Rough figures, taken from calculations and perturbed at random

{"compound": "α-Al2O3", "system": "C in place of one O atom paired with Cl in place of one O atom", "method": "approximate HSE06", "pair binding energy (C_O(-1) + Cl_O(+1) → C_O–Cl_O(0)) [eV]": 1.21}
{"compound": "wurtzite AlN", "space_group": "P63mc", "system": "Hf occupying one Al site immediately neighbouring Ga occupying one Al site", "method": "approximate HSE06", "binding energy for E_F pinned at the conduction band's bottom [eV]": 0.72}
{"compound": "4H-SiC", "system": "As on Si's site next to N on C's site", "method": "approximate HSE06", "fixed-charge binding energy for As_Si(+1) + N_C(+1) → As_Si–N_C(+2) [eV]": -0.85}
{"compound": "HfO2", "space_group": "Pca21", "system": "complex of one C atom in place of a host O atom and substitutional Ti on the Hf site at nearest-neighbour separation", "method": "approximate HSE06", "remark": "the host may rearrange around C_O–Ti_Hf(+6); C_O–Ti_Hf(+6) may not be converged; the host may rearrange around C_O(+6); C_O(+6) may not be converged", "energy lowering upon pairing, C_O(+6) + Ti_Hf(0) → C_O–Ti_Hf(+6) [eV]": 0.54}
{"compound": "β-Si3N4", "system": "nearest-neighbour configuration of Al occupying one Si site and Ti on the Si sublattice", "method": "approximate HSE06", "complex binding energy, Al_Si(-1) + Ti_Si(0) → Al_Si–Ti_Si(-1) [eV]": -0.01}
{"compound": "monoclinic Ga2O3", "system": "complex of a vacant Ga site and an extra, interstitial H atom", "method": "approximate HSE06", "remark": "v_Ga–H_i can rearrange into a lower defect; the host may rearrange around v_Ga(-2); v_Ga can rearrange into a lower defect", "association energy for v_Ga(-2) + H_i(+1) → v_Ga–H_i(-1) [eV]": 2.71}
{"compound": "hafnon, HfSiO4", "system": "complex of P substituting for Si and a vacant Si site at nearest-neighbour separation", "method": "approximate HSE06", "remark": "P_Si–v_Si(+1) can rearrange into a lower defect; P_Si–v_Si can rearrange into a lower defect; v_Si(0) can rearrange into a lower defect; v_Si can rearrange into a lower defect", "binding energy for P_Si(+1) + v_Si(0) → P_Si–v_Si(+1) [eV]": 0.01}
{"compound": "zinc-blende GaAs", "space_group": "F-43m", "system": "N substituting for As and the Te_As substitutional defect on neighbouring sites", "method": "approximate HSE06", "binding energy, neutral complex from neutral partners [eV]": 0.16}
{"compound": "wurtzite ZnO", "system": "Cl on the O sublattice adjacent to a single Sn atom replacing Zn", "method": "approximate HSE06", "binding energy associated with Cl_O(+1) + Sn_Zn(+2) → Cl_O–Sn_Zn(+3) [eV]": -1.15}
{"compound": "zinc-blende AlAs", "space_group": "F-43m", "system": "V_Al vacancy next to an extra, interstitial H atom", "method": "approximate HSE06", "remark": "v_Al–H_i can rearrange into a lower defect; v_Al can rearrange into a lower defect", "binding energy for all-neutral constituents [eV]": 3.21}
{"compound": "diamond cubic Si", "system": "Al on the Si sublattice and one H atom in an interstitial position on neighbouring sites", "method": "approximate HSE06", "defect-pair binding energy for Al_Si(-1) + H_i(+1) → Al_Si–H_i(0) [eV]": 1.08}
{"compound": "bixbyite In2O3", "space_group": "Ia-3", "system": "Hf at an In site next to a W atom occupying an In site", "method": "approximate HSE06", "binding energy, neutral complex from neutral partners [eV]": -0.45}